Estimates, from a fitted model

# ML-estimated bulk modulus [GPa]; ML-estimated volume per atom V₀ [Å³]; ML-estimated Debye temperature θ_D [K]; ML-estimated elastic modulus E [GPa]; ML-estimated highest phonon frequency [cm⁻¹]
Al2KLi0.34Na0.66O9P2 | 60, 12.92, 531, 87, 1222
Bi2 Zn1 (P2_1/m) | 39, 28.3, 137, 40.0, 147
La1.8Ti0.2O2.28N0.66 | 120, 16.13, 378, 147, 747
As2 Ga1 | 53, 22.7, 284, 84, 297
Na2V4O | 90, 14.89, 375, 110, 517
PrAlZn | 64, 22.4, 303, 100, 264
Tl1 Y3 | 51, 28.8, 206, 71, 152
TiNi3B5 | 240, 8.44, 716, 346, 833